Crystal; Space group; System; Theory; Remark; Result
CuAu5; P4/m; -; ML-r2SCAN; -; shear modulus of elasticity 22.5 GPa
Co2Si contact on diamond(110); -; -; ML-r2SCAN; -; interfacial energy 4.17 J m⁻²
TiAl-terminated antiperovskite-structured Ti3AlC(001) with a Pb(111) overlayer; -; -; ML-r²SCAN+rVV10; this method failed a lab check; ideal work of separation (W_sep) 1.62 J m⁻²
hexagonal MoP2S2; P63/mmc; -; ML-r²SCAN+rVV10; -; predicted VBM–CBM gap 0.80 eV
orthorhombic HfSi2; Cmcm; (150)-oriented surface; ML-PBEsol; -; work function φ 4.51 eV
rhombohedral MgCO2; R-3m; -; ML-r2SCAN; -; mean linear CTE at 300 K 11.1 10⁻⁶/K
PdBi2–monolayer MoSSe (Se side down) interface; -; -; ML-r²SCAN+rVV10; -; unrelaxed separation energy per unit area 0.35 J m⁻²
Nb(110) on RaF2(111); -; -; ML-r²SCAN+rVV10 with HSE06 band edges; this method failed a lab check; n-type Schottky barrier height 1.81 eV
tetragonal SrGeP2; P41212; -; ML-DD-RSH-CAM with spin-orbit coupling; -; predicted VBM–CBM gap 1.63 eV
AgCl(111) on a HfSiO4(101) substrate; -; -; ML-r²SCAN+rVV10 with HSE06 band edges; -; valence-band offset (AgCl minus HfSiO4) 1.32 eV
rhombohedral UB6O12; R-3; (0001)-oriented surface; ML-r²SCAN+rVV10; -; specific surface energy 0.28 J m⁻²
amorphous Y2O3-doped PbO (4.7 mol% Y2O3); -; -; ML-r2SCAN; a learned potential made the glass; static relative permittivity 19.0
triclinic SrZrP2O8; P-1; Cl_{O} defect, defect formation energy minimized over growth conditions; ML-r²SCAN with HSE06 band edges; further charges may be stable; defect formation enthalpy with the Fermi energy at midgap 1.20 eV
Bi4N3F; Cmmm; -; ML-r²SCAN+rVV10; -; enthalpy of formation -0.10 eV atom⁻¹
monoclinic Sn2CuCo2F9; P2/m; -; ML-r²SCAN+U; without LO-TO splitting; top zone-centre optical mode 487 cm⁻¹
a-B2O3-WO3-La2O3-Al2O3 (32.1 mol% B2O3, 9.7 mol% La2O3 and 7.5 mol% Al2O3, balance WO3); -; -; ML-r²SCAN with HSE06's shift; "a learned potential made the glass; this method failed a lab check"; predicted Tauc optical gap 4.53 eV
RhTe2–monolayer ZrNCl interface; -; -; ML-r²SCAN+rVV10; -; unrelaxed separation energy per unit area 0.22 J m⁻²
Mg3MoO6; R-3; -; ML-r2SCAN; -; effective mass (holes) 4.5 m_0
a-Ta2O5-HfO2 (47.3 mol% HfO2, balance Ta2O5); -; -; ML-r²SCAN+rVV10; a learned potential made the glass; tensile modulus 105 GPa
amorphous Fe83Al17 oxide; -; -; ML-r²SCAN+rVV10; a learned potential made the glass; tensile modulus 111 GPa
hexagonal Bi6Fe6Tm; P6/mmm; (11-20)-oriented surface; ML-r2SCAN; -; specific surface energy 0.51 J m⁻²
orthorhombic Co4Cr; Cmmm; -; ML-r2SCAN; -; plasma energy 4.77 eV
Zr3Au contact on In2AsP(001); -; -; ML-r²SCAN with HSE06 band edges; this method failed a lab check; n-type Schottky barrier height -0.13 eV
monoclinic SrMn2TeMo6O16; C2; -; ML-r²SCAN and r²SCAN+rVV10; -; ε(0) 15.0